Calculated results with some random noise added

We ran approximate r2SCAN on Mn_i migration in aluminum oxide (Al2O3) in C2/m (θ-phase, q=0, unpaired electrons: 3) and found that its E_mig along [0 1 0] is 0.68 eV.